Compound; Symmetry; System; Functional; Remark; Result
GaMo; P-6m2; -; ML-r2SCAN, from the Fermi surface; -; average Drude plasma frequency 5.6 eV
LiScSn; F-43m; Mg-for-Sc substitution (Mg_Sc); ML-r2SCAN with HSE06 band edges; further charges may be stable; (0/−) thermodynamic transition level above the valence band edge 0.0 eV